Surrogate-model predictions

V3Ge(110) (Pm-3n) with a NbIr3(110) (Pm-3m) overlayer | ML-predicted r2SCAN+rVV10 | ideal work of separation (W_sep): 7 J m-2